Values estimated by a neural network for materials that may not exist:

When amorphous GaAsSbTeS (atomic ratio Ga:As:Sb:Te:S = 14:14:15:53:4) is calculated with ML-r2SCAN+D3 (remark: a learned potential made the glass), the predicted bandgap energy with band tails omitted is 1.09 eV.
We ran ML-hybrid DFT (HSE06) on amorphous Mg<sub>27.2</sub>Al<sub>12.9</sub>Ti<sub>4.5</sub>O<sub>55.5</sub> (remark: a learned potential made the glass) and found that its predicted E<sub>g</sub> (with band tails) is 4.62 eV.
We ran ML-hybrid DFT (HSE06) on amorphous Si–Y–Ti–O–N (24.6 at.% Si, 12.9 at.% Y, 1.6 at.% Ti, 39.6 at.% O and 21.3 at.% N) (remark: a learned potential made the glass) and found that its predicted E<sub>g</sub> (with band tails) is 3.74 eV.
We ran ML-hybrid DFT (HSE06) on amorphous Si<sub>16.7</sub>Al<sub>11.3</sub>Mg<sub>10.9</sub>O<sub>61.2</sub> (remark: a learned potential made the glass) and found that its predicted E<sub>g</sub> (with band tails) is 5.41 eV.
We ran ML-DFT (r2SCAN) on amorphous Si<sub>14.2</sub>Al<sub>13.9</sub>Y<sub>5.1</sub>Ti<sub>3.3</sub>O<sub>63.5</sub> (remark: a learned potential made the glass) and found that its predicted E<sub>g</sub> (with band tails) is 3.36 eV.
When amorphous SiAsTeSe (atomic ratio Si:As:Te:Se = 10:54:19:17) is calculated with ML-hybrid DFT (HSE06) (remark: a learned potential made the glass), the predicted bandgap energy with band tails omitted is 1.73 eV.
When amorphous Si41Al32La27 oxide is calculated with ML-DFT (r2SCAN) (remark: a learned potential made the glass), the predicted E<sub>g</sub> (with band tails) is 4.38 eV.
We ran ML-r2SCAN+D3 on amorphous Si13Sb10Se52Te25 (remark: a learned potential made the glass) and found that its predicted bandgap energy with band tails omitted is 1.37 eV.
We ran ML-DFT (r2SCAN) on amorphous Si<sub>23</sub>Al<sub>10.3</sub>La<sub>2.1</sub>O<sub>64.6</sub> (remark: a learned potential made the glass) and found that its predicted E<sub>g</sub> (with band tails) is 4.39 eV.
We ran ML-hybrid DFT (HSE06) on amorphous 52.9MgO·41.3SiO2·5.8Sc2O3 (remark: a learned potential made the glass) and found that its predicted E<sub>g</sub> (with band tails) is 5.43 eV.
When amorphous GeSiSbS (atomic ratio Ge:Si:Sb:S = 34:39:8:19) is calculated with ML-r2SCAN+D3 (remark: a learned potential made the glass), the predicted bandgap energy with band tails omitted is 1.41 eV.
We ran ML-hybrid DFT (HSE06) on amorphous Al<sub>20.5</sub>Si<sub>10.2</sub>Sc<sub>7.2</sub>O<sub>62</sub> (remark: a learned potential made the glass) and found that its predicted E<sub>g</sub> (with band tails) is 5.54 eV.
When amorphous Si54Y32La14 oxynitride with 17% N is calculated with ML-hybrid DFT (HSE06) (remark: a learned potential made the glass), the predicted E<sub>g</sub> (with band tails) is 4.71 eV.
When amorphous La65Si35 oxynitride with 24% N is calculated with ML-DFT (r2SCAN) (remark: a learned potential made the glass), the predicted E<sub>g</sub> (with band tails) is 3.13 eV.
We ran ML-DFT (r2SCAN) on amorphous Si–Ta–Al–O–N (19.4 at.% Si, 9.7 at.% Ta, 5.6 at.% Al, 52.9 at.% O and 12.4 at.% N) (remark: a learned potential made the glass) and found that its predicted E<sub>g</sub> (with band tails) is 2.77 eV.
When amorphous GeSiSbS (atomic ratio Ge:Si:Sb:S = 11:18:6:65) is calculated with ML-hybrid DFT (HSE06) (remark: a learned potential made the glass), the predicted bandgap energy with band tails omitted is 3.17 eV.